# Output of a DFT surrogate (not calculations)

ML-r²SCAN run on orthorhombic BiRh6Te4 (001) in Cmcm finished: surface energy = 0.76 J/m²
ML-r²SCAN run on orthorhombic LaPdSi2 (110) in Cmcm finished: surface energy = 1.27 J/m²
ML-r²SCAN run on V3GeN in Cmcm, (010) surface finished: surface energy = 2.11 J/m²
ML-r²SCAN run on hexagonal Ge2Se (10-12) in P63/mmc finished: surface energy = 0.43 J/m²
ML-r2SCAN+rVV10 run on CuMgAlSiTe4 in I-4, (102) surface finished: surface energy = 0.47 J/m²
ML-r²SCAN run on cubic Ni7Ge (111) in Fm-3m finished: surface energy = 1.88 J/m²
ML-r²SCAN run on orthorhombic Y3Lu2Ge5 (101) in Pnma finished: surface energy = 1.16 J/m²
ML-r²SCAN run on tetragonal ScMoSb3 (110) in P-4c2 finished: surface energy = 0.75 J/m²
ML-r²SCAN run on hexagonal Hf3Ti2Ge3 (0001) in P63/mcm finished: surface energy = 2.01 J/m²
ML-r²SCAN run on orthorhombic YCo3Ni2 (151) in Cmmm finished: surface energy = 2.07 J/m²
ML-r²SCAN run on cubic TaNbRe2 (221) in Fm-3m finished: surface energy = 3.58 J/m²
ML-r2SCAN+U run on orthorhombic NbO(BiO4) in Pnma, (101) facet finished: surface energy = 0.57 J/m²